Machine-learning estimates

* Sc4SiNi2As in P-3m1, No. 164: ML-GGA-PBEsol elastic shear modulus 44 GPa
* La0.5Bi0.5Al0.5Sc0.5O3/NaTaO3 on EuGaO3(001): an ML model of a dielectric-dependent hybrid + spin-orbit coupling (remark: this method failed a lab check) VBO (first layer relative to the second layer) 1.0 eV
* β-Ga2O3 (100)–Lu5Si3 interface: ML-r2SCAN with HSE06 band edges (remark: this method failed a lab check) Schottky barrier Φn 0.0 eV
* Gd3UB6ClO16 in P-1, No. 2: ML-r2SCANh predicted band gap 2.9 eV
* ordered Sc1.5Ga0.5N in P63/mmc, No. 194: ML-r²SCAN plasma energy ħω_p 4.1 eV
* Sr3Cu2O4Br2 in bilayer form: ML-r2SCAN+rVV10 (remark: this method failed a lab check) energy per unit area required to separate the layers 0.32 J m⁻²
* film of crystalline CrMo on amorphous Al2O3: ML-r²SCAN (remark: a learned potential made the glass; this method failed a lab check) EWF 4.1 eV
* Hf2NiSi2 in C2/m, No. 12: ML-HSE predicted band gap 0.0 eV
* AgHg2GaSe4 in I-42m, No. 121, Li_{Hg}: ML-r2SCAN+rVV10 with HSE06 band edges (remark: further charges may be stable) charge-state transition level (0/−) referenced to the VBM 0.0 eV
* Y18Ti9Ga6N4 in P2/c, No. 13: ML-r²SCAN enthalpy of formation -0.7 eV/atom
* TiC (100)/RuGe (100): ML-r2SCAN+rVV10 with HSE06 band edges (remark: this method failed a lab check) Schottky barrier Φn 0.3 eV
* junction between BaxCa1−xHfO3 (x = 0.5) and LaAlxSc1−xO3 (x = 0.5), strained to SrTiO3 (001): an ML model of a dielectric-dependent hybrid + spin-orbit coupling (remark: this method failed a lab check) VBO (first layer relative to the second layer) -0.4 eV
* Li2Pt2As in C2/c, No. 15: ML-r²SCAN resistivity ρ at 300 K 29 micro-ohm cm
* amorphous SiO2/HfO2 with a dipole layer of Ag oxide: ML-r²SCAN (remark: a learned potential made the glass; this method failed a lab check; the HfO2 is largely crystalline) ΔVt -0.95 V
* Zr2InN (0001)/hexagonal MoTe2 (0001): ML-r2SCAN+rVV10 with HSE06 band edges (remark: this method failed a lab check) Schottky barrier Φn 0.4 eV
* junction between GaAs and In0.625Al0.375Sb0.1875P0.8125, strained to InP (110): ML-HSE06 + spin-orbit coupling (remark: this method failed a lab check) CBO (second layer relative to the first layer) 0.6 eV
* ScCoB4(111) surface in P4/mmm, No. 123: ML-r²SCAN surface energy γ 2.1 J m⁻²
* amorphous Hf70Si30 oxynitride with 31% N: ML-r2SCAN+rVV10 (remark: a learned potential made the glass) formation energy relative to the pure elements -2.8 eV/atom
* KRbSr3Ga6I26 in P213, No. 198: ML-HSE predicted band gap 3.5 eV
* Mn3Ta on amorphous Al2O3: ML-r²SCAN (remark: a learned potential made the glass) work per unit area to separate the interface without relaxation 2.6 J m⁻²
* amorphous Lu43Y29Ta28 oxynitride with 27% N: ML-r2SCAN+rVV10 (remark: a learned potential made the glass) Young modulus 117 GPa
* AlPb3(211) surface in Pm-3m, No. 221: ML-r²SCAN surface energy γ 0.3 J m⁻²
* Cs2LiGaF6(110) surface in C2221, No. 20: ML-r²SCAN surface energy γ 0.3 J m⁻²
* W6TcRh(100) surface in I4/mmm, No. 139: ML-r²SCAN surface energy γ 3.1 J m⁻²
* junction between Al0.25Ga0.75As0.5625Sb0.4375 and InxGa1−xAs (x = 0.5), strained to InP (001): ML-HSE06 + spin-orbit coupling (remark: this method failed a lab check) CBO (second layer relative to the first layer) -0.6 eV
* Ca12Te10SeS(100) surface in C2/m, No. 12, from the bulk band edges: ML-r2SCAN+rVV10 ionization potential (IP) 4.8 eV
* MgCrO4·5H2O in P-1: ML-HSE predicted band gap 4.6 eV
* melt-quenched amorphous SiO2–MgO–Ta2O5 (45.7 mol% SiO2, 45.7 mol% MgO, 8.7 mol% Ta2O5): ML-r²SCAN (remark: a learned potential made the glass) energy of formation (E_form) -2.9 eV/atom
* Ni35Ag2Te3 in I4/m: ML-r²SCAN bulk modulus K 160 GPa
* Zr3RhSe(011) surface in Cmcm, No. 63: ML-r²SCAN surface energy γ 1.4 J m⁻²
* MgNiZn3(110) surface in P1, No. 1: ML-r²SCAN DFT-r2SCAN adsorption energy of atomic fluorine -1.8 eV
* In8Al23BP32 in P-42m, No. 111: ML-HSE predicted band gap 2.3 eV